C16H14Cl2CuP4Te2 (space group P21/c)
functional: ML-r2SCAN+rVV10 shifted to the HSE06 gap
Δn (long-wavelength limit): 0.241